Machine-learning estimates, not calculations

crystal  theory  remark  W_sep [J/m²]
CoGa(110) [Pm-3m]/Tm(10-10) [P63/mmc] interface  ML-predicted r2SCAN+rVV10  -  3.25
Cu(111) [Fm-3m]/NiS(11-20) [R3m] interface  ML-predicted r2SCAN+rVV10  -  2.14
MoP(0001) [P-6m2]/Cu3VSe4(110) [P-43m] interface  ML-predicted r2SCAN+rVV10  this method failed a lab check: work of separation  2.14
AlB2(0001) [P6/mmm]/Ag2BaGeS4(100) [I-42m] interface  ML-predicted r2SCAN+rVV10  this method failed a lab check: work of separation  1.18